Estimates only: a machine-learned model predicted what each named method would give, and no value below is a calculation or measurement. Some random noise has been added.

For an interface holding carbon at 0.67 monolayer coverage between Zn(0001) and Ta₂C(011̄2) (remark: this method has passed no lab check, and failed one on pairs that react), we find the ML-predicted r²SCAN+rVV10 interfacial work of separation (both surfaces relaxed, impurity retained by the one that binds it more strongly) to be 2.06 J m⁻².
The entry for interstitial Sc next to interstitial W in zinc-blende GaP (F-43m) records the ML-predicted HSE06 hybrid DFT binding energy Eb (neutral pair from neutral constituents, isolated defects minus complex) as 0.4 eV.
The solute segregation energy (energy with the dopant at its preferred interface site less that with it in the semiconductor) for aluminum at an interstitial site at the RhGe/Ge(001) interface (remark: an idealized interface), according to ML-predicted r2SCAN meta-GGA, is -3.4 eV.
The ML-predicted HSE06 hybrid DFT data give the binding energy (neutral defects, > 0 is attractive) for a complex of chlorine at the arsenic position and strontium at the indium position in CuAu-I ordered GaInAs2 (P-4m2, no. 115, an ordered alloy) as 2.1 eV.
ML-predicted HSE06 hybrid DFT E_bind (neutral defects, energy cost of separating the pair) for Na on Al's site next to Si on Al's site in zinc-blende AlAs (F-43m): about 2.1 eV.
Within the ML-predicted HSE06 hybrid DFT approximation, the pair binding energy (neutral pair from neutral constituents, positive = bound) for a vacancy of O next to S on O's site in anatase TiO2 (I41/amd) takes the value 1.1 eV.
The value we adopt for the ML-predicted r2SCAN meta-GGA relaxed work of separation (cost per unit area of detaching the film, with the impurity on the more favourable face) of Sn(100) in contact with MoSi-ended Mo₃Si(001) across an interface containing 8.4 atoms of sulfur per square nanometre (remark: not checked against measurements) is about 0.1 J m⁻².
Our ML-predicted HSE06 hybrid DFT estimate of the binding energy (positive if they attract) (between neutral defects) for Ga on Si's site next to interstitial Au in diamond cubic Si (Fd-3m) is 1.0 eV.
We consider the H$_{\mathrm{i}}$–Ti$_{\mathrm{i}}$ pair in ZnTe, for which the ML-predicted HSE06 hybrid DFT binding energy (positive if they attract) (between neutral defects) is 2.0 eV.
